Approximate values from a learned model for possibly hypothetical materials (not simulated directly).

## amorphous Si87Y8Ti5 oxide
ML-r²SCAN results
remark: a learned potential made the glass
predicted bandgap energy with band tails included: 3.9 eV

## a-Al-Te-O (cation ratio Al:Te = 71:29)
ML-r2SCAN with HSE06's shift results
remark: a learned potential made the glass; this method failed a lab check
predicted optical band gap Eg from the Tauc plot: 4.1 eV

## largely disordered Pt3Mo on amorphous Al2O3
ML-r²SCAN results
remark: a learned potential made the glass
unrelaxed Wad: 2.0 J m⁻²

## V(110) bonded to ZnO(10−10)
ML-r2SCAN+rVV10 results
remark: this method failed a lab check
work of separation W_sep: 2.9 J m⁻²